Calculated results with some random noise added

Q: What does approximate hybrid DFT (HSE06) give for Si on Hf's site next to W on Hf's site in monoclinic HfO2 [P21/c] (remark: some electrons of Si_Hf–W_Hf(-3) may be the host's own)?
A: The (2-/3-) thermodynamic transition level above the valence band edge is 5.56 eV.